{"formula": "FrCsCuP2O7", "sg": "P4/mmm", "xc": "ML-r2SCAN+U", "maximum spin moment within an atomic sphere [μ_B]": 0.64}
{"formula": "MnRh3", "sg": "Cmmm", "xc": "ML-r2SCAN", "maximum spin moment within an atomic sphere [μ_B]": 3.77}
{"formula": "K3CoN2", "sg": "Pnma", "xc": "ML-r2SCAN", "maximum spin moment within an atomic sphere [μ_B]": 1.91}
{"formula": "LaNi5TeWAu3", "sg": "P42/nnm", "xc": "ML-r2SCAN", "maximum spin moment within an atomic sphere [μ_B]": 0.38}
{"formula": "ZrCo5Ga4", "sg": "P4/mmm", "xc": "ML-r2SCAN", "maximum spin moment within an atomic sphere [μ_B]": 1.15}
{"formula": "Hf2Ru12B7", "sg": "P-6", "xc": "ML-r2SCAN", "maximum spin moment within an atomic sphere [μ_B]": 0.33}
{"formula": "Tl2MnS2", "sg": "Ibam", "xc": "ML-r2SCAN+rVV10", "maximum spin moment within an atomic sphere [μ_B]": 3.92}
{"formula": "La6Ti2Ni6Sn5As8", "sg": "P-4m2", "xc": "ML-r2SCAN", "maximum spin moment within an atomic sphere [μ_B]": 0.56}
{"formula": "Ag2ZrMn2Te6", "sg": "Pmm2", "xc": "ML-r2SCAN", "maximum spin moment within an atomic sphere [μ_B]": 4.15}
{"formula": "MgV2(AsO4)2F2", "sg": "P1", "xc": "ML-r2SCAN+U", "maximum spin moment within an atomic sphere [μ_B]": 1.12}
{"formula": "Sc2TaCo5B2", "sg": "P4/mbm", "xc": "ML-r2SCAN", "maximum spin moment within an atomic sphere [μ_B]": 0.93}
{"formula": "CaNi2Si3", "sg": "I4/mmm", "xc": "ML-r2SCAN", "maximum spin moment within an atomic sphere [μ_B]": 0.32}
{"formula": "La4CoIn", "sg": "R-3m", "xc": "ML-r2SCAN", "maximum spin moment within an atomic sphere [μ_B]": 0.57}
{"formula": "Cs2TaVSe4", "sg": "Fddd", "xc": "ML-r2SCAN+rVV10", "maximum spin moment within an atomic sphere [μ_B]": 1.83}
{"formula": "La2PtIr3As4", "sg": "P4mm", "xc": "ML-r2SCAN", "maximum spin moment within an atomic sphere [μ_B]": 0.35}
{"formula": "Lu6Mg20U9Sn12Pb8", "sg": "R-3", "xc": "ML-r2SCAN", "maximum spin moment within an atomic sphere [μ_B]": 2.57}
{"formula": "Pd4MnZn", "sg": "P-1", "xc": "ML-r2SCAN", "maximum spin moment within an atomic sphere [μ_B]": 4.11}
{"formula": "NiIrPdAl", "sg": "F-43m", "xc": "ML-r2SCAN", "maximum spin moment within an atomic sphere [μ_B]": 0.78}
{"formula": "AgMoPuO6", "sg": "P-31c", "xc": "ML-r2SCAN", "maximum spin moment within an atomic sphere [μ_B]": 2.13}
{"formula": "TiFe4Sb2(PO4)6", "sg": "C2", "xc": "ML-r2SCAN+U", "maximum spin moment within an atomic sphere [μ_B]": 3.57}
{"formula": "Al4V3ZnCuRh3", "sg": "Cmmm", "xc": "ML-r2SCAN", "maximum spin moment within an atomic sphere [μ_B]": 1.34}
{"formula": "V3B7O13F", "sg": "F-43c", "xc": "ML-r2SCAN+U", "maximum spin moment within an atomic sphere [μ_B]": 2.38}
{"formula": "Zn2TaVO6", "sg": "P21/c", "xc": "ML-r2SCAN+U", "maximum spin moment within an atomic sphere [μ_B]": 1.52}
{"formula": "Fe2HfO5", "sg": "Cmcm", "xc": "ML-r2SCAN+U", "maximum spin moment within an atomic sphere [μ_B]": 3.96}